Approximate values: calculated results with some random noise added.

The approximate r2SCAN (VASP, relaxed, spin orbit: False) number for the segregation energy from the bulk of In_Si at the a-Ti0.50Si0.50/Si contact (sample 4, plane 2, site 4, neighbours: 1 Ti, 4 Si) is -1.0 eV.
If you need the segregation energy from the bulk for As_Si at the a-Ti0.50Si0.50/Si contact (plane 5, site 8, 4 Si neighbours, wide sample 1), approximate r2SCAN (Ansatz, on VASP's structure) gives -0.24 eV.
For Al_Ge at the a-Ni0.50Ge0.50/Ge contact (sample 3, plane 1, site 4, neighbours: 2 Ni, 2 Ge), the approximate HSE06 + spin-orbit coupling segregation energy from the bulk is about -0.51 eV.
The approximate r2SCAN (VASP, relaxed) data give the segregation energy from the bulk for As for Ge in plane 5 (site 3, with 2 Ge and 2 Si as neighbours) at a contact of amorphous Ti0.50(Si,Ge)0.50 on Si0.5Ge0.5, sample 22 as about -0.45 eV.
The approximate HSE06 + spin-orbit coupling number for the segregation energy from the bulk of B_Si at the a-Ti0.50Si0.50/Si contact (sample 14, plane 1, site 3, neighbours: 4 Ti, 2 Si) is about 0.60 eV.
For In_Si at the a-Ti0.50Si0.50/Si contact (sample 11, plane 2, site 1, neighbours: 1 Ti, 4 Si), we find the approximate r2SCAN (VASP, relaxed) segregation energy from the bulk to be about -1.3 eV.
The approximate r2SCAN (VASP, relaxed) segregation energy from the bulk for S for Ge in plane 5 (site 1, with 4 Ge as neighbours) at a contact of amorphous Ti0.50Ge0.50 on Ge, sample 1 is -0.3 eV.
The approximate r2SCAN (VASP, unrelaxed, k points: 2, spin orbit: False) segregation energy from the bulk for In for Si in plane 2 (site 2, with 4 Si as neighbours) at a contact of amorphous Ti0.33Si0.67 on Si, sample 4 is about -0.4 eV.
